ML-r2SCAN meta-GGA predicts that Mn-doped Cu at 450 K has a Gibbs free energy of grain boundary segregation of -0.24 eV. ML-r2SCAN meta-GGA gives Mg-doped Cu at 900 K a Gibbs free energy of grain boundary segregation of -0.44 eV. ML-r2SCAN meta-GGA gives B-doped Pd at 550 K a Gibbs free energy of grain boundary segregation of -0.35 eV. ML-r2SCAN meta-GGA predicts that Sc in Al at 500 K has a Gibbs free energy of grain boundary segregation of -0.38 eV. ML-r2SCAN meta-GGA predicts that C-doped Ni at 700 K has a Gibbs free energy of grain boundary segregation of -0.80 eV. ML-r2SCAN meta-GGA predicts that Be-doped Ni at 450 K has a Gibbs free energy of grain boundary segregation of -0.39 eV. ML-r2SCAN meta-GGA gives Cl-doped hcp-Co at 800 K a Gibbs free energy of grain boundary segregation of -1.09 eV. ML-r2SCAN meta-GGA gives Cd-doped Ni at 900 K a Gibbs free energy of grain boundary segregation of -0.72 eV. ML-r2SCAN meta-GGA predicts that C-doped Co at 650 K has a Gibbs free energy of grain boundary segregation of -0.66 eV. ML-r2SCAN meta-GGA predicts that Mo-doped Ru at 600 K has a Gibbs free energy of grain boundary segregation of -0.15 eV. ML-r2SCAN meta-GGA predicts that C in Ni at 600 K has a Gibbs free energy of grain boundary segregation of -0.81 eV. ML-r2SCAN meta-GGA gives Sr-doped Ag at 550 K a Gibbs free energy of grain boundary segregation of -0.92 eV. ML-r2SCAN meta-GGA predicts that Sb-doped Ru at 800 K has a Gibbs free energy of grain boundary segregation of -0.76 eV. ML-r2SCAN meta-GGA gives Mn-doped Al at 550 K a Gibbs free energy of grain boundary segregation of -0.10 eV. ML-r2SCAN meta-GGA predicts that Ir-doped Ni at 450 K has a Gibbs free energy of grain boundary segregation of -0.22 eV. ML-r2SCAN meta-GGA gives H-doped hcp-Co at 400 K a Gibbs free energy of grain boundary segregation of -0.20 eV. ML-r2SCAN meta-GGA gives H-doped Cu at 900 K a Gibbs free energy of grain boundary segregation of -0.19 eV. ML-r2SCAN meta-GGA gives Au in Cu at 700 K a Gibbs free energy of grain boundary segregation of -0.32 eV. ML-r2SCAN meta-GGA gives Cu-doped Au at 550 K a Gibbs free energy of grain boundary segregation of -0.15 eV. ML-r2SCAN meta-GGA predicts that Ir-doped Pt at 600 K has a Gibbs free energy of grain boundary segregation of 0.05 eV. ML-r2SCAN meta-GGA gives Cd-doped Mo at 650 K a Gibbs free energy of grain boundary segregation of -1.00 eV. ML-r2SCAN meta-GGA gives P in hcp Co at 550 K a Gibbs free energy of grain boundary segregation of -0.80 eV. ML-r2SCAN meta-GGA predicts that N-doped Mo at 600 K has a Gibbs free energy of grain boundary segregation of -2.15 eV. ML-r2SCAN meta-GGA gives K in Mo at 700 K a Gibbs free energy of grain boundary segregation of -2.26 eV.